Learned estimates of DFT results for known or invented materials (not calculations)

## Ga0.375Al0.625N–Ga0.75In0.25N heterointerface, strained to GaN (10−10)
ML-HSE06 + SOC results
remark: this method failed a lab check
ΔE_v (first layer relative to the second layer): -0.57 eV

## FePd gate electrode on amorphous ZrO2, interfacial oxygen 7 nm⁻²
ML-r2SCAN results
remark: a learned potential made the glass; this method failed a lab check
effective work function: 5.42 eV

## Ga0.1875In0.8125As–In0.75Ga0.25As0.375P0.625 heterointerface, strained to GaAs0.258Sb0.742 (001)
ML-HSE06 + SOC results
remark: this method failed a lab check
ΔE_c (second layer relative to the first layer): 0.31 eV

## monoclinic GdAsO4 (space group P2/c), (010) face, from the bulk band edges
ML-r2SCAN results
valence band maximum below the vacuum level: 7.91 eV

## film of rhombohedral Bi2Te2Se(0001) on tetragonal ZrO2(100)
ML-r2SCAN+rVV10 with HSE06 band edges results
ΔE_v (film relative to the substrate): 1.64 eV

## trigonal Gd3Zn8Pt13Au (space group P3m1), (10-10) face
ML-r2SCAN results
vacuum work function: 4.34 eV

## TiPd4Zn3 (space group P21)
ML-r2SCAN results
ΔE_f: -0.57 eV per atom

## Au(111)/1L-WSSe (S side down)
ML-r2SCAN+rVV10 results
unrelaxed W_sep: 0.59 J/m²

## amorphous SiN0.36O1.45/4H-SiC heterojunction
ML-r2SCAN with hybrid band edges results
remark: a learned potential made the glass; this method failed a lab check
conduction band discontinuity (insulator relative to the semiconductor): 2.70 eV

## KCe(NH2)4 (space group C2/c), neutral N vacancy, N-rich
ML-r2SCAN results
E_f: 1.29 eV

## TiP on ZnS(001)
ML-r2SCAN with HSE06 band edges results
remark: this method failed a lab check
electron injection barrier: 1.12 eV

## Sr2MnFe3Co5Ge (space group P-4m2)
ML-r2SCAN results
remark: without LO-TO splitting
ω_max(Γ): 293 cm⁻¹

## trigonal SrTiTa2O8 (space group P-3m1)
ML-r2SCAN results
remark: without LO-TO splitting
ω_max(Γ): 949 cm⁻¹

## S (space group Pnnm), interstitial H
an ML model of the study of a defect (r2SCAN+rVV10, against HSE06's band edges) results
remark: further charges may be stable
defect formation enthalpy at mid-gap E_F under the growth conditions most favourable to the defect: 1.55 eV

## monolayer WSSe (S side down) on Zr(10-10)
ML-r2SCAN+rVV10 with HSE06 band edges results
remark: this method failed a lab check
electron injection barrier: 0.83 eV

## orthorhombic KTiON (space group Pbca)
ML-HSE06 results
predicted energy gap: 3.53 eV

## orthorhombic MgSiSb2 (space group Pna21)
ML-LDA results
predicted energy gap: 0.84 eV

## tetragonal K2SiS3 (space group P-421m), S_Si center
ML-HSE06 results
remark: further charges may be stable
E(-1/0) - E_VBM: 2.21 eV

## Rh(111) on WO2(111) (tugarinovite structure)
ML-r2SCAN+rVV10 results
remark: this method failed a lab check
ideal work of separation: 2.35 J/m²

## amorphous Pb0.65Mg0.35O
ML-r2SCAN results
remark: a learned potential made the glass
static relative permittivity: 17.0

## amorphous silicon aluminum oxynitride (Al/(Si+Al) = 0.09, N/(N+O) = 0.19)
an ML model of a learned potential results
dens.: 2.44 g/cm^3

## LaMnGa6 (space group P4/mmm), Mn and Ga on each other's sites, charge: 0
ML-r2SCAN results
site-exchange energy for two neighboring atoms: 0.64 eV

## triclinic Cd7Y5Ru4Se24 (space group P1), Va_Se⁰ center, Se-rich conditions
ML-r2SCAN results
E_f: 0.74 eV

## ZrNi on AlGaAs2(110)
ML-r2SCAN with HSE06 band edges results
remark: this method failed a lab check
electron injection barrier: 0.73 eV

## La3Cd gate electrode on amorphous ZrO2
ML-r2SCAN results
remark: a learned potential made the glass; this method failed a lab check
effective work function: 3.58 eV

## tetragonal SrIrSi (space group P4/nmm)
ML-r2SCAN+rVV10 results
G-modulus: 37.6 GPa

## orthorhombic Mn5Rh4Au4Sn (space group Cmmm), (201) face
ML-r2SCAN results
vacuum work function: 4.60 eV

## La3Rh2Zn9 (space group Immm), Rh and La on each other's sites, charge: 0
ML-r2SCAN results
site-exchange energy for two neighboring atoms: 2.50 eV

## β-In0.5Al0.5GaO3–β-AlGa0.5In0.5O3 heterointerface, strained to β-In0.25Ga1.75O3 (010)
an ML model of a dielectric-dependent hybrid + SOC results
remark: this method failed a lab check
ΔE_c (second layer relative to the first layer): 0.15 eV

## rhombohedral HgZn2O3 (space group R-3m), O_i center
ML-r2SCAN with HSE06 band edges results
remark: further charges may be stable
E(0/+1) - E_VBM: 0.67 eV

## Cu2In3 (space group P63/mmc)
ML-r2SCAN results
intrinsic resistivity at 300 K: 8.3 μΩ cm

## orthorhombic Mn2Zn2CoPd3 (space group Amm2)
ML-r2SCAN results
average linear thermal expansion coefficient at room temperature: 13.8 10⁻⁶/K